Estimates, from a fitted model

# ML-estimated band gap [eV]; ML-estimated incompressibility [gigapascals]
Ba2As2S0.5Se4.5, 1.53 29.2
CeSb4As12, 0.52 54
SrCd0.1Zn1.9P2, 1.65 67
RbDyZnSe3, 2.49 29.0
K2AlGaTe4, 1.88 19.6
Be0.7Zn0.3O, 6.50 188
Mn0.9Ca0.1H2O2, 3.76 47.7
Sb2S0.73O2.27, 2.71 25.9
Bi2Se2.2S0.8, 0.41 42.2
Cu2PbS2, 1.01 53
Mg0.4Fe0.6SiN2, 2.64 186
SrSe3, 1.55 37.0
Cu0.135Ag0.015Bi2Se3, 0.63 39.6
LiNdSe2, 2.43 42.5
TbCB5O10, 6.37 89
La5As2S9I3, 2.51 40.4
BaLi2GeS3.97O0.03, 3.63 42.5
Tl0.9Co0.1PbI3, 2.14 15.1
Nb1.4Ta0.6O5, 3.38 127
La2CuTiO6 (#14), 1.69 141
TlAlS2, 2.74 33.2
Sr0.6Fe2.4O4, 1.71 139
Mg2PbO4, 2.79 137
Zn0.65Mn0.35Te, 2.01 41.4